Values estimated by a neural network for possibly hypothetical materials (not first-principles results).

amorphous Sb23In7Te70 by ML-r2SCAN+rVV10 (remark: a learned potential made the glass) -> formation energy 0.0 eV/atom
amorphous Ca71Ga29 oxide by ML-r2SCAN+rVV10 (remark: a learned potential made the glass) -> formation energy -2.8 eV/atom
amorphous 28.8In2O3–27.1Al2O3–30.5SnO2–13.6Ga2O3 (mol%) by ML-r2SCAN+rVV10 (remark: a learned potential made the glass) -> formation energy -2.2 eV/atom
amorphous Nb65B18Co14Ga3 by ML-r2SCAN meta-GGA (remark: a learned potential made the glass) -> formation energy -0.1 eV/atom
amorphous In81Ta19 oxide by ML-r2SCAN+rVV10 (remark: a learned potential made the glass) -> formation energy -2.1 eV/atom
amorphous Si72N12H8C8 (density 2.000 g/cm³) by ML-r2SCAN+rVV10 (remark: a learned potential made the glass) -> formation energy 0.1 eV/atom
amorphous Sn66In34 oxide by ML-r2SCAN+rVV10 (remark: a learned potential made the glass) -> formation energy -1.8 eV/atom
amorphous 73ZrO2–27PbO (mol%) by ML-r2SCAN+rVV10 (remark: a learned potential made the glass) -> formation energy -3.2 eV/atom
amorphous P42Ge14S44 by ML-r2SCAN+rVV10 (remark: a learned potential made the glass) -> formation energy -0.1 eV/atom
amorphous Si67C21N12 (density 2.736 g/cm³) by ML-r2SCAN+rVV10 (remark: a learned potential made the glass) -> formation energy 0.0 eV/atom
amorphous 69Al2O3–23B2O3–8P2O5 (mol%) by ML-r2SCAN+rVV10 (remark: a learned potential made the glass) -> formation energy -3.0 eV/atom
amorphous C34Ta16Bi50 (density 2.998 g/cm³) by ML-r2SCAN+rVV10 (remark: a learned potential made the glass) -> formation energy 0.2 eV/atom
amorphous La0.53Ti0.41Al0.06O0.666N0.693 by ML-r2SCAN+rVV10 (remark: a learned potential made the glass) -> formation energy -2.6 eV/atom
amorphous Hf0.79Sc0.12Ta0.06Al0.03O0.782N0.782 by ML-r2SCAN+rVV10 (remark: a learned potential made the glass) -> formation energy -2.7 eV/atom
amorphous Si66P25B6Ta3 by ML-r2SCAN meta-GGA (remark: a learned potential made the glass) -> formation energy 0.1 eV/atom
amorphous Te42La35Al23 oxide by ML-r2SCAN+rVV10 (remark: a learned potential made the glass) -> formation energy -2.5 eV/atom
amorphous Mg0.57Y0.33Al0.1O0.321N0.596 by ML-r2SCAN+rVV10 (remark: a learned potential made the glass) -> formation energy -1.8 eV/atom
amorphous Zr49Ba51 by ML-r2SCAN meta-GGA (remark: a learned potential made the glass) -> formation energy 0.1 eV/atom
amorphous Si41Te23Se36 by ML-r2SCAN+rVV10 (remark: a learned potential made the glass) -> formation energy -0.2 eV/atom
amorphous C55H28Zr17 (density 2.680 g/cm³) by ML-r2SCAN+rVV10 (remark: a learned potential made the glass) -> formation energy 0.1 eV/atom
amorphous Fe70P18La12 by ML-r2SCAN meta-GGA (remark: a learned potential made the glass) -> formation energy -0.2 eV/atom
amorphous 56.2HfO2–39.6SiO2–4.2Ta2O5 (mol%) by ML-r2SCAN+rVV10 (remark: a learned potential made the glass) -> formation energy -3.3 eV/atom
amorphous P14Ga6Ta80 by ML-r2SCAN+rVV10 (remark: a learned potential made the glass) -> formation energy -0.2 eV/atom
amorphous Sb51Te24Se25 by ML-r2SCAN+rVV10 (remark: a learned potential made the glass) -> formation energy 0.0 eV/atom
amorphous Al0.68Y0.18B0.14O0.614N0.59 by ML-r2SCAN+rVV10 (remark: a learned potential made the glass) -> formation energy -2.3 eV/atom
amorphous Ag23Se77 by ML-r2SCAN+rVV10 (remark: a learned potential made the glass) -> formation energy 0.1 eV/atom
amorphous W20As29Te51 by ML-r2SCAN+rVV10 (remark: a learned potential made the glass) -> formation energy 0.0 eV/atom
amorphous Co94B6 by ML-r2SCAN meta-GGA (remark: a learned potential made the glass) -> formation energy 0.1 eV/atom
amorphous 63HfO2–20.5Ta2O5–16.4Al2O3 (mol%) by ML-r2SCAN+rVV10 (remark: a learned potential made the glass) -> formation energy -3.4 eV/atom
amorphous Co51P37Si12 oxide by ML-r2SCAN+rVV10 (remark: a learned potential made the glass) -> formation energy -2.3 eV/atom
amorphous B38H16C46 (density 3.231 g/cm³) by ML-r2SCAN+rVV10 (remark: a learned potential made the glass) -> formation energy 0.4 eV/atom
amorphous Si85Mg10B5 oxynitride with 79% N by ML-r2SCAN+rVV10 (remark: a learned potential made the glass) -> formation energy -1.4 eV/atom